Machine-learning estimates, not calculations

compound  functional  remark  result
rhombohedral Ga2O3(0001) covered by K2SiF6(111)  ML-r²SCAN+rVV10  -  work per unit area to separate the interface into two free surfaces 0.6 J m-2
Pm-3m NiAl(110) on Pnnm CaCl2(110)  ML-r²SCAN+rVV10  this method failed a lab check: work of separation  work per unit area to separate the interface into two free surfaces 0.3 J m-2
NdMg2(111) covered by Pb(111)  ML-r²SCAN+rVV10  -  work per unit area to separate the interface into two free surfaces 1.6 J m-2
Fm-3m Yb(110) on I4/mmm Ba4As2O(001)  ML-r²SCAN+rVV10  this method failed a lab check: work of separation  work per unit area to separate the interface into two free surfaces 1 J m-2
FePd(001) covered by NdCd(110)  ML-r²SCAN+rVV10  -  work per unit area to separate the interface into two free surfaces 3 J m-2
Mo(100) covered by LaTe(100)  ML-r²SCAN+rVV10  -  work per unit area to separate the interface into two free surfaces 2.6 J m-2
Pm-3m ZrRh3(100) on P63/mmc Pt2Si3(10-10)  ML-r²SCAN+rVV10  -  work per unit area to separate the interface into two free surfaces 4.3 J m-2
Pm-3m LaPd3(110) on P63/mmc Ti3Al(20-21)  ML-r²SCAN+rVV10  -  work per unit area to separate the interface into two free surfaces 3.8 J m-2
SnSe(100) [Pnma] covered by BaAg2(121)  ML-r²SCAN+rVV10  this method failed a lab check: work of separation  work per unit area to separate the interface into two free surfaces 0.9 J m-2
Pd4Se(100) covered by Ni2B(101)  ML-r²SCAN+rVV10  -  work per unit area to separate the interface into two free surfaces 3.7 J m-2
Bi(0001) on YTaO4(010) (M′-fergusonite structure)  ML-r²SCAN+rVV10  this method failed a lab check: a work of adhesion's change between two substrates  reversible work per unit area to separate the interface into two free surfaces 0.4 J m-2
InBr(010) covered by NiSb2(101)  ML-r²SCAN+rVV10  this method failed a lab check: work of separation  work per unit area to separate the interface into two free surfaces 0.5 J m-2
Pt2Si3(0001) covered by Ni3S2(01-12)  ML-r²SCAN+rVV10  -  work per unit area to separate the interface into two free surfaces 2.7 J m-2
orthorhombic BaTiO3(010) covered by Cr3C2(001)  ML-r²SCAN+rVV10  this method failed a lab check: work of separation  work per unit area to separate the interface into two free surfaces 1.6 J m-2
Be(0001) covered by AuZn(110)  ML-r²SCAN+rVV10  -  work per unit area to separate the interface into two free surfaces 2.3 J m-2
SrPd2(111) covered by WC(10-10)  ML-r²SCAN+rVV10  -  work per unit area to separate the interface into two free surfaces 2.8 J m-2
MgGeAs2(001) covered by ScRh3(100)  ML-r²SCAN+rVV10  this method failed a lab check: work of separation  work per unit area to separate the interface into two free surfaces 3.3 J m-2
Ga(010) deposited on fluorite-type ThO2(111)  ML-r²SCAN+rVV10  this method failed a lab check: a work of adhesion's change between two substrates  reversible work per unit area to separate the interface into two free surfaces 0.8 J m-2
BaZrO3(100) covered by PrCd(100)  ML-r²SCAN+rVV10  this method failed a lab check: work of separation  work per unit area to separate the interface into two free surfaces 1.7 J m-2
CaPtO3(110) covered by TiO2(101) [I41/amd]  ML-r²SCAN+rVV10  -  work per unit area to separate the interface into two free surfaces 1.9 J m-2
Zn(0001) deposited on FeB-type TiB(210)  ML-r²SCAN+rVV10  this method has passed no lab check, and failed one on pairs that react  reversible work per unit area to separate the interface into two free surfaces 2.6 J m-2
Li(100) covered by LuS(100)  ML-r²SCAN+rVV10  -  work per unit area to separate the interface into two free surfaces 0.9 J m-2
I4/mcm V5Si3(110) on R-3m SrNiF6(10-10)  ML-r²SCAN+rVV10  this method failed a lab check: work of separation  work per unit area to separate the interface into two free surfaces 4 J m-2
F-43m InP(100) on R-3m Cs2O(10-14)  ML-r²SCAN+rVV10  -  work per unit area to separate the interface into two free surfaces 1 J m-2
MgAg(110) covered by MnIr(101)  ML-r²SCAN+rVV10  -  work per unit area to separate the interface into two free surfaces 2.8 J m-2
Li3Sb(100) covered by Ca3SnO(100)  ML-r²SCAN+rVV10  -  work per unit area to separate the interface into two free surfaces 1.6 J m-2
I41/amd Sn(100) on Pnma Nb2C(100)  ML-r²SCAN+rVV10  -  work per unit area to separate the interface into two free surfaces 2.9 J m-2
CaO2(001) covered by LuIr2(100)  ML-r²SCAN+rVV10  this method failed a lab check: work of separation  work per unit area to separate the interface into two free surfaces 4.2 J m-2
Ir(111) covered by IrSi(010)  ML-r²SCAN+rVV10  -  work per unit area to separate the interface into two free surfaces 4.3 J m-2
RbTbS2(10-11) covered by Hf(10-10)  ML-r²SCAN+rVV10  this method failed a lab check: work of separation  work per unit area to separate the interface into two free surfaces 1.6 J m-2
Hf5Si3(10-10) covered by Ni3S2(01-12)  ML-r²SCAN+rVV10  -  work per unit area to separate the interface into two free surfaces 4.1 J m-2
GdNbO4(010) covered by TiAl3(101)  ML-r²SCAN+rVV10  this method failed a lab check: work of separation  work per unit area to separate the interface into two free surfaces 1.7 J m-2